Estimates, from a fitted model

ML-estimated E_g [eV]:
Cs1.4Na0.6HgSn3Se8 1.96
CdPTe3 1.48
Cd3S3O10 5.10
Cu0.42Dy0.15Bi1.85S3 0.81
GaY4YbS9 2.12
Eu0.98Sr0.02ScCuS3 1.67
Cs1.2Tl0.8DyCu3Te4 0.96
Ag2TiCs2Se4 2.02
Zn2MgSe3 (No. 9) 3.14
PbFeO5As 2.26
LaCPH5O7 6.67
Ag3SeO4F 2.50
ClNNi2 1.73
Hg19Sb10Br18 1.81
Mn0.85Cu0.15SeO4F 2.43
WPtO4 1.59
CdSr2O2Cl2 3.68
In5KO8 3.20
Nb2BaAs2O11 3.37
CuBiP2O6 2.36
La2V2O9F 3.17
CdLi2GeSe4 2.20
IrK2Se3 (C2/m) 1.10
ZrZn4N4 1.92
FeLaTeO 1.20
LaAu2ClO4 2.07
OsAsO 1.51
CuLiPO4 (No. 4) 3.21
BaTlSe2 (I-42d) 1.42
Na2SrSi0.8Ge0.2S4 4.06
InAgSi2S2Se4 2.05
TbYbO3 4.21